Surrogate-model predictions

{"compound": "ZrRh₃ (111)/Nb (110)", "method": "estimated r2SCAN+rVV10", "interfacial work of separation [J m⁻²]": 4.85}
{"compound": "P63mc KSnAs(10-10) on C2/c ZrMo2O8(20-1)", "method": "estimated r2SCAN+rVV10", "interfacial work of separation [J m⁻²]": 0.96}
{"compound": "LaSe (100)/ZrCl₂ (0001)", "method": "estimated r2SCAN+rVV10", "remark": "this method failed a lab check: work of separation", "interfacial work of separation [J m⁻²]": 0.34}
{"compound": "Nb₅Se₄ (110)/Ge (111)", "method": "estimated r2SCAN+rVV10", "remark": "this method failed a lab check: work of separation", "interfacial work of separation [J m⁻²]": 1.2}
{"compound": "Pd (111) bonded to LiF (110) (rock salt type)", "method": "estimated r2SCAN+rVV10", "remark": "this method failed a lab check: a work of adhesion's change between two substrates", "interfacial work of separation [J m⁻²]": 0.66}
{"compound": "Fd-3m ZrMo2(100) on Pnma ZrPtGe(100)", "method": "estimated r2SCAN+rVV10", "interfacial work of separation [J m⁻²]": 4.05}
{"compound": "Ge (100)/RbCaF₃ (100)", "method": "estimated r2SCAN+rVV10", "interfacial work of separation [J m⁻²]": 0.43}
{"compound": "Ir(001) on WC-ended W2C(110) (ζ-Fe2N structure)", "method": "estimated r2SCAN+rVV10", "remark": "this method has passed no lab check, and failed one on pairs that react", "interfacial work of separation [J m⁻²]": 5.52}
{"compound": "Pa (110)/cubic CdSe (110)", "method": "estimated r2SCAN+rVV10", "remark": "this method failed a lab check: work of separation", "interfacial work of separation [J m⁻²]": 2.03}
{"compound": "Pm-3m HoTl(100) on F-43m VFeSb(100)", "method": "estimated r2SCAN+rVV10", "remark": "this method failed a lab check: work of separation", "interfacial work of separation [J m⁻²]": 3.15}
{"compound": "Cu (100)/MoP (0001)", "method": "estimated r2SCAN+rVV10", "interfacial work of separation [J m⁻²]": 3.97}
{"compound": "P-421c Pd4Se(100) on Pm-3m ZrRh3(110)", "method": "estimated r2SCAN+rVV10", "interfacial work of separation [J m⁻²]": 4.17}
{"compound": "TaP (101)/TlBr (110)", "method": "estimated r2SCAN+rVV10", "remark": "this method failed a lab check: work of separation", "interfacial work of separation [J m⁻²]": 0.81}
{"compound": "Y₅Ge₃ (0001)/VN (100)", "method": "estimated r2SCAN+rVV10", "interfacial work of separation [J m⁻²]": 1.74}
{"compound": "Hf (101̄0)/AlB₂ (101̄2)", "method": "estimated r2SCAN+rVV10", "interfacial work of separation [J m⁻²]": 4.36}
{"compound": "NbRh₃ (110)/Ta (100)", "method": "estimated r2SCAN+rVV10", "interfacial work of separation [J m⁻²]": 5.4}
{"compound": "CdTe (110)/Bi₂S₃ (100)", "method": "estimated r2SCAN+rVV10", "interfacial work of separation [J m⁻²]": 0.24}
{"compound": "MnIr (101)/Y₂BiO₂ (001)", "method": "estimated r2SCAN+rVV10", "interfacial work of separation [J m⁻²]": 2.56}
{"compound": "P21/m MoTe2(001) on P63/mmc LaSeF(10-12)", "method": "estimated r2SCAN+rVV10", "remark": "this method failed a lab check: work of separation", "interfacial work of separation [J m⁻²]": 0.44}
{"compound": "hexagonal BN (0001)/Ca₂SiO₄ (100)", "method": "estimated r2SCAN+rVV10", "interfacial work of separation [J m⁻²]": 0.37}
{"compound": "P63/mmc Cd(0001) on P6/mmm TaB2(10-11)", "method": "estimated r2SCAN+rVV10", "interfacial work of separation [J m⁻²]": 1.42}
{"compound": "Nb₃B₂ (100)/CaAg (001)", "method": "estimated r2SCAN+rVV10", "interfacial work of separation [J m⁻²]": 2.14}
{"compound": "CoSi₂ (110)/IrO₂ (100)", "method": "estimated r2SCAN+rVV10", "interfacial work of separation [J m⁻²]": 3.66}
{"compound": "PbZrO₃ (001)/PtAs₂ (100)", "method": "estimated r2SCAN+rVV10", "interfacial work of separation [J m⁻²]": 1}
{"compound": "NiAl (110) bonded to Li-terminated LiAlO₂ (101) (γ-LiAlO2 type)", "method": "estimated r2SCAN+rVV10", "remark": "this method failed a lab check: a work of adhesion's change between two substrates", "interfacial work of separation [J m⁻²]": 0.88}
{"compound": "TaIr₃ (100)/Hf₅Ge₃ (101̄0)", "method": "estimated r2SCAN+rVV10", "interfacial work of separation [J m⁻²]": 5.67}
{"compound": "ScB₂ (0001)/Ti₃AlN (100)", "method": "estimated r2SCAN+rVV10", "interfacial work of separation [J m⁻²]": 4.88}
{"compound": "Pt₂Si₃ (0001)/SrPd₅ (101̄0)", "method": "estimated r2SCAN+rVV10", "interfacial work of separation [J m⁻²]": 3.99}
{"compound": "YIr₂ (110)/cubic LaAlO₃ (110)", "method": "estimated r2SCAN+rVV10", "remark": "this method failed a lab check: work of separation", "interfacial work of separation [J m⁻²]": 1.74}
{"compound": "YIr₂ (110)/Mo₂B (101)", "method": "estimated r2SCAN+rVV10", "interfacial work of separation [J m⁻²]": 5.75}
{"compound": "NaH (100)/TiS₃ (001)", "method": "estimated r2SCAN+rVV10", "interfacial work of separation [J m⁻²]": 0.36}
{"compound": "Sr₂Ta₂O₇ (010)/NdGaO₃ (100)", "method": "estimated r2SCAN+rVV10", "interfacial work of separation [J m⁻²]": 1.29}